Approximate values from a learned model for known or invented materials (not simulated directly):

monoclinic Li₂Cu₂NpS₄ in C2/m
functional: ML-HSE06
estimated energy gap: 1.5 eV

hexagonal Y₃Mg₃CuAgAl in P-6
functional: ML-HSE06
estimated energy gap: 0.0 eV

triclinic Ca₆Ge₂I₃ClO₈ in P-1
functional: ML-G0W0 with spin-orbit coupling
estimated energy gap: 5.6 eV

tetragonal Mg₃MnTe₄ in I-42m
functional: ML-HSE06
estimated energy gap: 3.2 eV

Zn(OLi)2 in P-3m1
functional: ML-HSE06
estimated energy gap: 4.5 eV

monoclinic Cs₂Cd₃F₈ in C2/m
functional: ML-HSE06
estimated energy gap: 5.7 eV

tetragonal AgGa₂PS₂ in I-4m2
functional: an ML model of an optimally tuned hybrid with spin-orbit coupling
estimated energy gap: 2.0 eV

monoclinic Rb₆Be₂ZnSi₂O₁₀ in P2₁
functional: ML-HSE06
estimated energy gap: 5.0 eV